Neural-network predictions for possibly hypothetical materials

Q: What does ML-RPBE give for the I4 O12 Ti1 (001) surface [P-1]?
A: The energy of hydrogen adsorption with the revised Perdew–Burke–Ernzerhof (RPBE) functional is 0.0 eV.

Task: estimate the ML-RPBE result for the (112) surface of AgScPuTiTe6 [I-4].
Answer: energy of hydrogen adsorption with the revised Perdew–Burke–Ernzerhof (RPBE) functional 0.2 eV

Task: estimate the ML-RPBE result for the (110) surface of La3ScO [Pm-3m].
Answer: energy of nitrogen adsorption with the revised Perdew–Burke–Ernzerhof (RPBE) functional -2.4 eV

Q: What does ML-RPBE give for the Ce1 Pd3 S4 (211) surface [Pm-3n]?
A: The energy of oxygen adsorption with the revised Perdew–Burke–Ernzerhof (RPBE) functional is 0.7 eV.

Task: estimate the ML model of the study of adsorption in HSE06+D4 (starting from r2SCAN+rVV10's structures) result for the Pa1 Pd6 Sn1 Te1 (001) surface [I4mm].
Answer: adsorption energy E_ads of CO calculated using HSE06 with the D4 dispersion correction -0.6 eV

Q: What does an ML model of the study of adsorption in HSE06+D4 (starting from r2SCAN+rVV10's structures) give for the Ca3 P2 Se2 Ti1 (021) surface [Cmmm]?
A: The adsorption energy E_ads of CO calculated using HSE06 with the D4 dispersion correction is -0.8 eV.

Task: estimate the ML model of the study of adsorption in HSE06+D4 (starting from r2SCAN's structures) result for the Ir2 K1 (0001) surface [P6_3/mmc].
Answer: adsorption energy E_ads of OH calculated using HSE06 with the D4 dispersion correction -0.7 eV

Task: estimate the ML-r²SCAN result for the B3 Mn8 Si2 (001) surface [Pmmn].
Answer: E_ads(N) from r2SCAN -1.5 eV